ML-HSE06+SOC predicts that the AlAsP (18.75% P)–AlAsSb (50% Sb) heterointerface grown on InP(001) (remark: this method failed a lab check) has a valence band offset of AlAs$_{0.8125}$P$_{0.1875}$ with respect to AlAs$_{0.5}$Sb$_{0.5}$ of -0.42 eV.
ML-HSE06+SOC predicts that the GaP–InGaP (31.25% In) heterointerface grown on GaP(110) (remark: this method failed a lab check) has a valence band offset of GaP with respect to In$_{0.3125}$Ga$_{0.6875}$P of -0.23 eV.
ML-HSE06+SOC predicts that the ZnS–GaPSb (18.75% Sb) heterointerface grown on MgSe(001) (remark: this method failed a lab check) has a valence band offset of ZnS with respect to GaP$_{0.8125}$Sb$_{0.1875}$ of -1.25 eV.
ML-HSE06+SOC predicts that the In$_{0.1875}$Al$_{0.0625}$Ga$_{0.75}$As–AlAsP (31.25% P) heterointerface grown on AlSb(110) (remark: this method failed a lab check) has a valence band offset of In$_{0.1875}$Al$_{0.0625}$Ga$_{0.75}$As with respect to AlAs$_{0.6875}$P$_{0.3125}$ of 0.44 eV.
ML-HSE06+SOC gives the SiGe (31.25% Ge)–SiGe (18.75% Ge) heterointerface grown on Si$_{0.5625}$Ge$_{0.4375}$(001) (remark: this method failed a lab check) a valence band offset of Si$_{0.6875}$Ge$_{0.3125}$ with respect to Si$_{0.8125}$Ge$_{0.1875}$ of 0.07 eV.
ML-HSE06+SOC predicts that the ZnO–MgZnO (6.25% Mg) heterointerface grown on Cd$_{0.1875}$Zn$_{0.8125}$O(0001) (remark: this method failed a lab check) has a valence band offset of ZnO with respect to Mg$_{0.0625}$Zn$_{0.9375}$O of 0.04 eV.
ML-HSE06+SOC predicts that the GaAsSb (68.75% Sb)–SiGe (75% Ge) heterointerface grown on Si(001) (remark: this method failed a lab check) has a valence band offset of GaAs$_{0.3125}$Sb$_{0.6875}$ with respect to Si$_{0.25}$Ge$_{0.75}$ of 0.49 eV.
ML-HSE06+SOC gives the Al$_{0.3125}$Ga$_{0.6875}$As$_{0.5}$P$_{0.5}$–AlPSb (68.75% Sb) heterointerface grown on GaAs(001) (remark: this method failed a lab check) a valence band offset of Al$_{0.3125}$Ga$_{0.6875}$As$_{0.5}$P$_{0.5}$ with respect to AlP$_{0.3125}$Sb$_{0.6875}$ of -0.72 eV.